Estimates, from a fitted model

For each compound: ML-estimated room-temperature thermal conductivity [W m⁻¹ K⁻¹]; ML-estimated isotropic shear modulus [GPa]; ML-estimated volume per atom [Å³ per atom]; ML-estimated bulk modulus B [GPa]; ML-estimated heat of formation [eV/at.]
In<sub>2</sub>NiSe<sub>4</sub> 2.41 17 25 36.0 -0.56
BiTcMg 6.0 46 20 85 -0.06
CrSbF<sub>3</sub> 2.40 25 15.7 40.6 -2.21
Sr<sub>2</sub>CsCl<sub>5</sub> 0.89 11 32 22.5 -2.72
CaBa<sub>2</sub>O<sub>3</sub> 1.97 44 18.7 83 -3.00
FeAl<sub>2</sub> 9.2 90 13.1 134 -0.30
Al<sub>0.91</sub>B<sub>0.09</sub>N 14.9 130 10.2 216 -1.57
BaNi2Sb2 15.3 25 23 56 -0.61